Properties predicted by machine learning for materials that may not exist (not calculations).

Compound & Space group & Theory & Mean electron mass [electron masses] \\
\hline
KNaCoO₃ & C2/c, monoclinic & ML-r2SCAN+U & 4.8 \\
Gd₂B₃SbPb₃S₁₂ & P1̄, triclinic & ML-r2SCAN+rVV10 & 1.88 \\
HoTiTaO₆ & P312, trigonal & ML-r2SCAN+U & 4.0 \\
BaCaYSbO₆ & Pm, monoclinic & ML-r2SCAN & 0.54 \\
C₁₆H₁₆N₂O₄ & P1̄, triclinic & ML-r2SCAN+rVV10 & 5.1 \\
SrBe₂AsP & I4mm, tetragonal & ML-r2SCAN & 0.38 \\
NaCd2Cl5 & Cmcm & ML-r2SCAN+rVV10 & 0.42 \\
Zn(OH)2·H2O & Cc & ML-r2SCAN & 0.47 \\
HfTa(NbO4)3 & R3c & ML-r2SCAN & 2.14 \\
CaLa3Ti4O12 & Pm & ML-r2SCAN+U & 1.50 \\
Rb₂Sc₂PuSe₆ & C2/m, monoclinic & ML-r2SCAN+rVV10 & 9.0 \\
Sr2Ga2Te3Au2Se3 & P21/m & ML-r2SCAN & 0.228 \\
In2MoO5 & P6322 & ML-r2SCAN+U & 0.99 \\
Zr₂H₂S₂BrF & Immm, orthorhombic & ML-r2SCAN+rVV10 & 0.80 \\
high-pressure orthorhombic FeP₄ & - & ML-r2SCAN & 1.04 \\
RbLiAg₂Cl₄ & I222, orthorhombic & ML-r2SCAN+rVV10 & 0.46 \\